Approximate values from a learned model for real and hypothetical materials (not simulated directly)

Crystal; Symmetry; Case; Method; Remark; Result
RaTa₂O₆; Cmcm, no. 63; -; ML-r2SCAN; -; electron effective mass m* 0.93 m_e
monolayer TiS3 on TaN(110); -; -; ML-r²SCAN+rVV10; -; unrelaxed work of adhesion 4.88 J/m2
Na2BeSiO4; P21/c; -; ML-r2SCAN; -; electron effective mass m* 0.50 m_e
Ga28Ni3Sn2Ir6; P31m; -; ML-r²SCAN, quasi-harmonic to first order; -; αV/3 at 300 K (r2SCAN) 12.2 ×10⁻⁶ K⁻¹
Fr₃Ac₄Zr₃Bi₃O₁₈; P1̄, no. 2; -; ML-HSE06; -; predicted band gap 3.50 eV
Hf₂Al₉Sn₄Mo₃; R3̄m, no. 166; -; ML-r2SCAN; -; plasma energy 2.87 eV
amorphous Al–Ca–O–N (36.7 at.% Al, 8.1 at.% Ca, 39.2 at.% O and 16 at.% N); -; -; ML-r²SCAN+rVV10; a learned potential made the glass; elastic modulus (E) 149 GPa
K₃Ge₅; Cmcm, no. 63; (131)-oriented surface; ML-r2SCAN; -; work function Φ 2.55 eV
Hg₀.₂₅Zn₀.₆₂₅Mg₀.₁₂₅Se/In₀.₆₂₅Ga₀.₃₇₅As₀.₆₂₅P₀.₃₇₅ heterojunction, (001) orientation, at the in-plane lattice constant of GaP; -; -; ML-HSE06+SOC; this method failed a lab check; CBO (In₀.₆₂₅Ga₀.₃₇₅As₀.₆₂₅P₀.₃₇₅ relative to Hg₀.₂₅Zn₀.₆₂₅Mg₀.₁₂₅Se) 0.06 eV
amorphous ZrSiN (atomic ratio Zr:Si:N = 9:87:4, 2.336 g/cc); -; -; ML-r²SCAN+rVV10; a learned potential made the glass; E_form 0.08 eV per atom
cubic Al (111)/tetragonal KInTe₂ (100); -; -; ML-r²SCAN+rVV10; this method failed a lab check; ideal work of separation 0.34 J/m2
cubic ScAl₃ (100)/rhombohedral GeSb₂Te₄ (0001); -; -; ML-r²SCAN+rVV10; this method failed a lab check; ideal work of separation 0.87 J/m2
PrCuO₃; R3̄c, no. 167; -; ML-r²SCAN+U; 4f levels left out; predicted band gap 0.63 eV
amorphous Al₁₈.₉W₁₃.₂O₆₇.₉; -; -; ML-r²SCAN+rVV10; a learned potential made the glass; E_form -2.69 eV per atom
Ti19In3Ga3Ni2; C2/m; (20-3) surface; ML-r2SCAN; -; surface energy 1.90 J/m2
ZnₓCd₁₋ₓTe (x = 0.1875)/InSb heterojunction, (001) orientation, at the in-plane lattice constant of CdTe; -; -; ML-HSE06+SOC; this method failed a lab check; VBO (Zn₀.₁₈₇₅Cd₀.₈₁₂₅Te relative to InSb) -0.66 eV